Neural-network predictions for possibly hypothetical materials

crystal, space group, theory, plasma frequency [eV]
Fe2Pt8Ga, C2/m, ML-r²SCAN, 3.40